Surrogate-model predictions

Au(111) (Fm-3m) on Fe3O4(100) (Fd-3m) | ML-predicted r2SCAN+rVV10 | W_sep 1.59 J m⁻²
Cd(0001)/SrMoO4(001) | ML-predicted r2SCAN+rVV10 (remark: this method failed a lab check: a work of adhesion's change between two substrates) | W_sep 0.38 J m⁻²
HgIn(01-12) (R-3m) on TiN(100) (Fm-3m) | ML-predicted r2SCAN+rVV10 | W_sep 1.06 J m⁻²
Fe(110)/NiSi(210) | ML-predicted r2SCAN+rVV10 (remark: this method has passed no lab check, and failed one on pairs that react) | W_sep 3.6 J m⁻²
HfIr3(111) (Pm-3m) on LiF(100) (Fm-3m) | ML-predicted r2SCAN+rVV10 (remark: this method failed a lab check: work of separation) | W_sep 0.68 J m⁻²
Pb(001) on AlN(10−10) (wurtzite structure) | ML-predicted r2SCAN+rVV10 (remark: this method failed its lab check) | W_sep 0.95 J m⁻²
P63/mcm Hf5Ge3(10-10) on P-4m2 CdZnTe2(100) [zincblende (110)] | ML-predicted r2SCAN+rVV10 (remark: this method failed a lab check: work of separation) | W_sep 1.87 J m⁻²
Fdd2 Au2O3(100) on P63mc GaN(0001)B | ML-predicted r2SCAN+rVV10 | W_sep 3.47 J m⁻²
HfSi(210) (Pnma) on GeAsSe(001) (Pnna) | ML-predicted r2SCAN+rVV10 (remark: this method failed a lab check: work of separation) | W_sep 0.94 J m⁻²
InNbO4(110) (P2/c) on NaInS2(10-14) (R-3m) | ML-predicted r2SCAN+rVV10 | W_sep 0.91 J m⁻²
Pt(001)/C-ended WC(0001) | ML-predicted r2SCAN+rVV10 (remark: this method has passed no lab check, and failed one on pairs that react) | W_sep 4.93 J m⁻²
Pm-3m VIr3(110) on R-3m La2GeI2(0001) | ML-predicted r2SCAN+rVV10 (remark: this method failed a lab check: work of separation) | W_sep 0.9 J m⁻²
Ce(111)/Pd2Si(11−21) | ML-predicted r2SCAN+rVV10 (remark: this method has passed no lab check, and failed one on pairs that react) | W_sep 2.91 J m⁻²
Ir2Si(001) (Pnma) on TiAl(110) (P4/mmm) | ML-predicted r2SCAN+rVV10 | W_sep 4.5 J m⁻²
TaIr3(111) (Pm-3m) on InBr(010) (Cmcm) | ML-predicted r2SCAN+rVV10 (remark: this method failed a lab check: work of separation) | W_sep 1.34 J m⁻²
PtGe(001) (Pnma) on NbAs(103) (I4_1md) | ML-predicted r2SCAN+rVV10 | W_sep 1.68 J m⁻²